Rough figures, taken from calculations and perturbed at random

Q: What does approximate HSE give for a tungsten–scandium defect pair (W(Hf)–Sc(Hf)) in monoclinic hafnium oxide (space group P21/c)?
A: The transition level above valence band (+1/0) is 3.09 eV.